formula & space group & functional & remark & result \\
\hline
Sm3PtCsS7 & P63 & ML-r2SCAN & - & phonon free energy at 50 K 33 meV atom⁻¹ \\
Nd$_{2}$Ti$_{3}$ZnIr$_{9}$ & Ibca & ML-r2SCAN & 4f moments left out & charge-current spin polarization P$_{j}$ 6 % \\
YMn4Ge6 & F222 & ML-r2SCAN & - & magnetic moment 0.00 Bohr magnetons per atom \\
Ba$_{2}$Rh$_{3}$Sn$_{4}$Al & P$\bar{4}$m2 & ML-r2SCAN & - & imaginary dielectric function ε$_{2}$ (interband only) at 0.5 eV 70 \\
beryllium imide & Pmn2$_{1}$ & ML-r2SCAN & - & calculated density 2.0 g/cm³ \\
amorphous In$_{0.54}$Ga$_{0.27}$Zn$_{0.19}$O$_{x}$ & - & ML-r²SCAN with HSE06's shift & a learned potential made the glass; this method failed a lab check & n at 633 nm 2.07 \\
KY24Te27 & I-42m & ML-r²SCAN+rVV10 & - & magnetic moment 0.00 Bohr magnetons per atom \\
GdZnPO & R$\bar{3}$m & ML-r2SCAN & - & phonon free energy at 298 K 1 meV atom⁻¹ \\